Learned estimates of DFT results for real and hypothetical materials (not first-principles results):

With ML-r2SCAN+rVV10, we obtain for melt-quenched amorphous Hf26.8Zr4.6Nb1.7O66.9 (remark: a learned potential made the glass) a density of 8.72 g/cm³. With ML-r2SCAN+rVV10, we obtain for ZrAs8PdRhO in P1 an energy of formation of -0.64 eV/atom.